Properties predicted by machine learning for known or invented materials

## amorphous SiO2/HfO2 with a mixed-oxide dipole layer (75% Ce, 25% U)
ML-r²SCAN results
remark: a learned potential made the glass; this method failed a lab check; the HfO2 is largely crystalline
shift in threshold voltage: -0.432 V